Estimated by a model fitted to DFT

{"formula": "Na2O(111) with a NiSi(011) overlayer", "xc": "ML-estimated r2SCAN+rVV10", "remark": "this method failed a lab check: work of separation", "work of separation per unit area [J/m2]": 1.5}
{"formula": "Fm-3m LaSe(100) on I4/m Ti4O5(001)", "xc": "ML-estimated r2SCAN+rVV10", "work of separation per unit area [J/m2]": 1.2}
{"formula": "P-3m1 SiTe2(0001) on R-3c InF3(01-12)", "xc": "ML-estimated r2SCAN+rVV10", "remark": "this method failed a lab check: work of separation", "work of separation per unit area [J/m2]": 0.2}
{"formula": "P-6m2 WC(11-20) on I-42d AgGaS2(103)", "xc": "ML-estimated r2SCAN+rVV10", "remark": "this method failed a lab check: work of separation", "work of separation per unit area [J/m2]": 2.6}
{"formula": "hexagonal Co(10-11) with a ScAs(100) overlayer", "xc": "ML-estimated r2SCAN+rVV10", "work of separation per unit area [J/m2]": 2.4}
{"formula": "Pnma Ni2Si(001) on F-43m InP(110)", "xc": "ML-estimated r2SCAN+rVV10", "remark": "this method failed a lab check: work of separation", "work of separation per unit area [J/m2]": 2}
{"formula": "RhTe(10-10) with a tetragonal YSi2(001) overlayer", "xc": "ML-estimated r2SCAN+rVV10", "work of separation per unit area [J/m2]": 1.7}
{"formula": "P-31c Ti6O(0001) on Pm-3m TbZn(110)", "xc": "ML-estimated r2SCAN+rVV10", "work of separation per unit area [J/m2]": 3.1}
{"formula": "TbMg(100) with a TiAl(110) overlayer", "xc": "ML-estimated r2SCAN+rVV10", "work of separation per unit area [J/m2]": 2.4}
{"formula": "SrGa4O7(001) with a MoB2(10-11) overlayer", "xc": "ML-estimated r2SCAN+rVV10", "remark": "this method failed a lab check: work of separation", "work of separation per unit area [J/m2]": 2.4}
{"formula": "Ni3P(110) with a Cr(100) overlayer", "xc": "ML-estimated r2SCAN+rVV10", "work of separation per unit area [J/m2]": 3.8}
{"formula": "F-43m BAs(110) on Pnma LaInO3(001)", "xc": "ML-estimated r2SCAN+rVV10", "work of separation per unit area [J/m2]": 2.1}